Surrogate-model predictions

Q: What does ML-estimated HSE06 give for one Te atom in place of a host O atom directly beside the O_i defect in monoclinic HfO2?
A: The binding energy (positive if they attract) (Te_O(0) + O_i(0) → Te_O–O_i(0)) is 2.15 eV.